Neural-network predictions for known or invented materials

- BaMoSe$_3$ (R$\bar{3}$m): ML-r2SCAN, quasi-harmonic to first order mean linear thermal expansion at 300 K by r2SCAN 16.2 10⁻⁶/K
- SrNbP (P6$_3$/mmc): ML-r2SCAN, quasi-harmonic to first order mean linear thermal expansion at 300 K by r2SCAN 9.9 10⁻⁶/K
- Ba$_3$Sn$_3$N$_4$ (C2): ML-r2SCAN meta-GGA mean linear thermal expansion at 300 K 14.7 ppm/K
- cubic MgO$_2$: ML-r2SCAN meta-GGA mean linear thermal expansion at 300 K 8.7 ppm/K
- BaGa$_2$O$_4$ (Ama2): ML-r2SCAN, quasi-harmonic to first order mean linear thermal expansion at 300 K by r2SCAN 6.8 10⁻⁶/K
- CuSeO$_4$ (Pbam): ML-r2SCAN, quasi-harmonic to first order mean linear thermal expansion at 300 K by r2SCAN 14.6 10⁻⁶/K
- LiBeGe$_6$Te$_{12}$As$_5$ (Cmmm): ML-r2SCAN, quasi-harmonic to first order mean linear thermal expansion at 300 K by r2SCAN 21.1 10⁻⁶/K
- K$_3$NaZnP$_{14}$ (P1): ML-r2SCAN meta-GGA mean linear thermal expansion at 300 K 26.5 ppm/K
- Nb$_6$NiGa (Pm$\bar{3}$): ML-r2SCAN, quasi-harmonic to first order mean linear thermal expansion at 300 K by r2SCAN 7.6 10⁻⁶/K
- PtAuAsS2 (Cmc2_1, no. 36): ML-r2SCAN+rVV10 mean linear thermal expansion at 300 K 6.0 ppm/K
- ordered Mg$_{0.25}$Zn$_{0.75}$Te (P$\bar{4}$3m): ML-r2SCAN+rVV10 mean linear thermal expansion at 300 K 7.5 ppm/K
- LiCa$_2$AlGe$_2$ (Ibam): ML-r2SCAN+rVV10, quasi-harmonic to first order mean linear thermal expansion at 300 K by r2SCAN 15.3 10⁻⁶/K
- Y$_3$BO$_6$ (Cmc2$_1$): ML-r2SCAN, quasi-harmonic to first order mean linear thermal expansion at 300 K by r2SCAN 8.4 10⁻⁶/K
- BaY6ThON7 (P4/mmm): ML-r2SCAN, quasi-harmonic to first order mean linear thermal expansion at 300 K by r2SCAN 9.0 10⁻⁶/K
- ordered In$_{0.5}$Ga$_{0.5}$Te (Pnma): ML-r2SCAN meta-GGA mean linear thermal expansion at 300 K 13.0 ppm/K
- K$_9$Ga$_3$Fe$_4$Co$_2$O$_{18}$ (Pm): ML-r2SCAN meta-GGA mean linear thermal expansion at 300 K 14.7 ppm/K
- Zr$_6$Ta$_8$InC$_{10}$ (P6$_3$/mmc): ML-r2SCAN meta-GGA mean linear thermal expansion at 300 K 5.4 ppm/K
- Mg$_3$In$_3$GeAs$_3$S$_5$ (P2/c): ML-r2SCAN+rVV10, quasi-harmonic to first order mean linear thermal expansion at 300 K by r2SCAN 6.7 10⁻⁶/K
- HfV$_7$P$_7$C (C2): ML-r2SCAN meta-GGA mean linear thermal expansion at 300 K 7.8 ppm/K
- V3AlBi (P2_1/m, no. 11): ML-r2SCAN, quasi-harmonic to first order mean linear thermal expansion at 300 K by r2SCAN 12.4 10⁻⁶/K
- MnPd$_6$Sn (P4/mmm): ML-r2SCAN meta-GGA mean linear thermal expansion at 300 K 13.4 ppm/K
- A15 Nb$_3$Ir: ML-r2SCAN, quasi-harmonic to first order mean linear thermal expansion at 300 K by r2SCAN 5.5 10⁻⁶/K
- HfGa$_{12}$ (Im$\bar{3}$): ML-r2SCAN meta-GGA mean linear thermal expansion at 300 K 19.2 ppm/K
- SrY$_2$CaO$_5$ (P2$_1$): ML-r2SCAN meta-GGA mean linear thermal expansion at 300 K 11.0 ppm/K
- LaCeTl2RuRh (Amm2): ML-r2SCAN, quasi-harmonic to first order mean linear thermal expansion at 300 K by r2SCAN 13.0 10⁻⁶/K
- Rb4SiO4 (P21): ML-r2SCAN, quasi-harmonic to first order mean linear thermal expansion at 300 K by r2SCAN 22.3 10⁻⁶/K
- K$_2$Ba(CO$_3$)$_2$ (R$\bar{3}$m): ML-r2SCAN, quasi-harmonic to first order mean linear thermal expansion at 300 K by r2SCAN 21.8 10⁻⁶/K
- MgTi$_4$C$_5$ (P$\bar{3}$): ML-r2SCAN+rVV10, quasi-harmonic to first order mean linear thermal expansion at 300 K by r2SCAN 7.3 10⁻⁶/K
- Ti3MnB8 (P6/mmm): ML-r2SCAN, quasi-harmonic to first order mean linear thermal expansion at 300 K by r2SCAN 5.9 10⁻⁶/K
- BaAl$_2$HfO$_6$ (P$\bar{1}$): ML-r2SCAN+rVV10, quasi-harmonic to first order mean linear thermal expansion at 300 K by r2SCAN 5.6 10⁻⁶/K
- CdGa$_2$S$_4$ (Imma): ML-r2SCAN, quasi-harmonic to first order mean linear thermal expansion at 300 K by r2SCAN 8.3 10⁻⁶/K
- Ni$_3$Zn (Pm$\bar{3}$m): ML-r2SCAN, quasi-harmonic to first order mean linear thermal expansion at 300 K by r2SCAN 12.5 10⁻⁶/K